Surrogate-model predictions

Within surrogate HSE06, a complex of a P atom occupying a Ga site and a Ni_i interstitial in wurtzite GaN (remark: shallow levels aren't counted) is found to have a transition level for +2/0 relative to the VBM of 2.68 eV.

Mobile interstitial N carrying total charge +1 in BeO (P63mc) (wurtzite) was studied in ML-estimated HSE06, where its energy barrier for diffusion (excluding formation) equals 2.4 eV.

One W atom in place of a host Y atom in the first coordination shell of one B atom in place of a host Y atom in cubic Y2O3 was studied in surrogate HSE06 (remark: shallow levels aren't counted), where its energy of the +1/0 transition above the valence band top equals 4.45 eV.

An As_Al substitution paired with Zn at an Al site in θ-Al2O3 (C2/m) was studied in ML-estimated HSE06, where its binding energy associated with As_Al(+2) + Zn_Al(-1) → As_Al–Zn_Al(+1) equals 1.11 eV.